A fitted model's guesses for possibly hypothetical materials.

Task: estimate the ML-DFT (r2SCAN) result for amorphous Si84Fe16 oxynitride with 43% N (remark: a learned potential made the glass).
Answer: static relative permittivity ε_r 6.85

Q: What does ML-r2SCAN+rVV10 give for yttrium iridium silicide (Y2Ir3Si) (space group P-3m1)?
A: The bulk elastic modulus is 182 GPa.

Task: estimate the ML-r2SCAN+D3 result for non-crystalline Se0.71Si0.18Ga0.11 (remark: a learned potential made the glass).
Answer: formation energy -0.34 eV per atom

Task: estimate the ML-DFT (r2SCAN) result for ZnH4C4O4 (space group Pm) (at 300 K).
Answer: isotope-pure lattice thermal conductivity (LTC) 1.43 W/mK